ML estimates for real and hypothetical materials

crystal  method  remark  estimated Tauc gap [eV]
melt-quenched amorphous Sc16Se61S23  ML-r2SCAN with HSE06's shift  a learned potential made the glass; this method failed a lab check  1.6
melt-quenched amorphous 59HfO2-38ZrO2-3SiO2 (mol%)  ML-r2SCAN with HSE06's shift  a learned potential made the glass; this method failed a lab check  5.3
melt-quenched amorphous 56.1SiO2-28.6MgO-5.8Al2O3-9.5TiO2 (mol%)  ML-r2SCAN with HSE06's shift  a learned potential made the glass; this method failed a lab check  4.6
melt-quenched amorphous 23.5Al2O3-29.6HfO2-29.6SrO-17.3MgO (mol%)  ML-r2SCAN with HSE06's shift  a learned potential made the glass; this method failed a lab check  5.5
melt-quenched amorphous 57TeO2-43HfO2 (mol%)  ML-r2SCAN with HSE06's shift  a learned potential made the glass; this method failed a lab check  3.8
amorphous Si85Mg12B3 oxynitride with 15% N  ML-r2SCAN with HSE06's shift  a learned potential made the glass; this method failed a lab check  6.0
amorphous Ti31Sr30Hf28La11 oxide  ML-r2SCAN with HSE06's shift  a learned potential made the glass; this method failed a lab check  4.6
melt-quenched amorphous 31.1Nb2O5-23Y2O3-36.1HfO2-9.8Ta2O5 (mol%)  ML-r2SCAN with HSE06's shift  a learned potential made the glass; this method failed a lab check  4.4
melt-quenched amorphous Si0.78B0.13Ca0.09O1.411N0.289  ML-r2SCAN with HSE06's shift  a learned potential made the glass; this method failed a lab check  5.9
melt-quenched amorphous 25La2O3-41.2HfO2-33.8SiO2 (mol%)  ML-r2SCAN with HSE06's shift  a learned potential made the glass; this method failed a lab check  5.8
amorphous Ge71B29 oxide  ML-r2SCAN with HSE06's shift  a learned potential made the glass; this method failed a lab check  5.4
melt-quenched amorphous Si0.53La0.28Hf0.19O0.656N0.802  ML-r2SCAN with HSE06's shift  a learned potential made the glass; this method failed a lab check  3.9
amorphous Si46Al42Ti12 oxide  ML-r2SCAN with HSE06's shift  a learned potential made the glass; this method failed a lab check  4.4
melt-quenched amorphous 39.8Ta2O5-37.4TiO2-15.4Nb2O5-7.3Ga2O3 (mol%)  ML-r2SCAN with HSE06's shift  a learned potential made the glass; this method failed a lab check  4.3
amorphous Ge37Te43Se20  ML-r2SCAN with HSE06's shift  a learned potential made the glass; this method failed a lab check  0.6
amorphous Ta59Ti17In13Ca11 oxide  ML-r2SCAN with HSE06's shift  a learned potential made the glass; this method failed a lab check  4.4
melt-quenched amorphous Sb10As12Se78  ML-r2SCAN with HSE06's shift  a learned potential made the glass; this method failed a lab check  1.4
melt-quenched amorphous 42.1Al2O3-33.3P2O5-24.6SiO2 (mol%)  ML-r2SCAN with HSE06's shift  a learned potential made the glass; this method failed a lab check  7.0
amorphous Sb15Ag4Ge6Se75  ML-r2SCAN with HSE06's shift  a learned potential made the glass; this method failed a lab check  1.2
melt-quenched amorphous Ge14Se60Te26  ML-r2SCAN with HSE06's shift  a learned potential made the glass; this method failed a lab check  1.1
melt-quenched amorphous Mg48Nb16Te36  ML-r2SCAN with HSE06's shift  a learned potential made the glass; this method failed a lab check  1.9
a-Sn29As17Ta54  ML-r2SCAN with HSE06's shift  a learned potential made the glass; this method failed a lab check  2.1
melt-quenched amorphous P16Te61Se23  ML-r2SCAN with HSE06's shift  a learned potential made the glass; this method failed a lab check  0.6
melt-quenched amorphous 50SiO2-50SnO2 (mol%)  ML-r2SCAN with HSE06's shift  a learned potential made the glass; this method failed a lab check  3.5
amorphous La56Ta23Ge12Al9 oxide  ML-r2SCAN with HSE06's shift  a learned potential made the glass; this method failed a lab check  5.2
melt-quenched amorphous Ge48As25Se14Te13  ML-r2SCAN with HSE06's shift  a learned potential made the glass; this method failed a lab check  0.5
melt-quenched amorphous B0.71Zr0.29O0.805N0.56  ML-r2SCAN with HSE06's shift  a learned potential made the glass; this method failed a lab check  3.9
melt-quenched amorphous 52.8Al2O3-35.8B2O3-11.3SiO2 (mol%)  ML-r2SCAN with HSE06's shift  a learned potential made the glass; this method failed a lab check  6.5
melt-quenched amorphous Zn11Se53S36  ML-r2SCAN with HSE06's shift  a learned potential made the glass; this method failed a lab check  1.6
melt-quenched amorphous Zr16Te84  ML-r2SCAN with HSE06's shift  a learned potential made the glass; this method failed a lab check  0.7
amorphous Sb18Ge8Bi54Ga20  ML-r2SCAN with HSE06's shift  a learned potential made the glass; this method failed a lab check  0.5
melt-quenched amorphous 48.8Al2O3-34.7SiO2-13.2P2O5-3.3B2O3 (mol%)  ML-r2SCAN with HSE06's shift  a learned potential made the glass; this method failed a lab check  6.5